trigonal InRbSe [P31m] by ML-r2SCAN+rVV10 => estimated bandgap 1.23 eV
MnVW4Se12 [P21] by ML-r2SCAN+rVV10 => estimated bandgap 0.00 eV
tetragonal RhCa2MgH5 [P4/mmm] by ML-r2SCAN meta-GGA => estimated bandgap 0.00 eV
TbPd2Sn2 [I4/mmm] by ML-r2SCAN meta-GGA (remark: 4f levels left out) => estimated bandgap 0.00 eV